(331)-oriented cubic LiRhFe2 surface (Fm-3m, #225); ML-r²SCAN; surface energy 1.75 J/m²
(301)-oriented tetragonal Hf3AlFe7Cu2 surface (P4/mbm, #127); ML-PBEsol; surface energy 2.59 J/m²
(001)-oriented orthorhombic Mg3CuO4 surface (Pmmn, #59); ML-r²SCAN; surface energy 0.89 J/m²
(11-20)-oriented hexagonal Er3K2In3 surface (P-62m, #189); ML-r²SCAN; surface energy 0.58 J/m²
(102)-oriented tetragonal Cd4TeSe2S surface (I-42m, #121); ML-r2SCAN+rVV10; surface energy 0.45 J/m²
(101)-oriented tetragonal Sr3LaZn4 surface (P4/mmm, #123); ML-r²SCAN; surface energy 0.73 J/m²
(120)-oriented tetragonal GaTiO3F surface (P4/m, #83); ML-r²SCAN; surface energy 0.71 J/m²
Y3SnSe2 (P-42m), (102) surface; ML-r²SCAN; surface energy 0.62 J/m²
orthorhombic rubidium triiodide (RbI3) (Pnma, #62), (001) slab; ML-r2SCAN+rVV10; surface energy 0.17 J/m²
(112)-oriented tetragonal Sr5La15Ag12Au8 surface (P4/mmm, #123); ML-r²SCAN; surface energy 0.78 J/m²
La6PdGe2 (P-1), (120) surface; ML-r²SCAN; surface energy 0.82 J/m²
Cd2InAsSe2 (Cmc21), (100) surface; ML-r²SCAN; surface energy 0.32 J/m²
Mg3Al3N5 (P-1), (10-1) surface; ML-r²SCAN; surface energy 1.52 J/m²
(210)-oriented cubic MgZrZn4 surface (F-43m, #216); ML-r²SCAN; surface energy 1.48 J/m²
Mn2IrGa2B2 (Cmmm), (010) surface; ML-r²SCAN; surface energy 1.26 J/m²
LuHfSbO6 (P312), (0001) surface; ML-r²SCAN; surface energy 1.27 J/m²
(131)-oriented orthorhombic Al2SnSb6Rh3 surface (Cmcm, #63); ML-r²SCAN; surface energy 0.80 J/m²
(201)-oriented orthorhombic Ti2Rh5Al surface (Pbam, #55); ML-r²SCAN; surface energy 2.39 J/m²
PbBiO2I (P2/m), (111) surface; ML-r²SCAN; surface energy 0.27 J/m²
(22-1)-oriented monoclinic RbInSe3 surface (P21/c, #14); ML-r²SCAN; surface energy 0.17 J/m²
(001)-oriented orthorhombic La28TlTe14As8S7 surface (P212121, #19); ML-r2SCAN+rVV10; surface energy 0.79 J/m²
(100)-oriented triclinic NaMn3FeO8 surface (P-1, #2); ML-r²SCAN; surface energy 0.58 J/m²
(110)-oriented cubic SrHg3Ti4O12 surface (Im-3, #204); ML-r²SCAN; surface energy 1.07 J/m²
Sc5S2 (C2/c), (20-1) surface; ML-r2SCAN+rVV10; surface energy 1.31 J/m²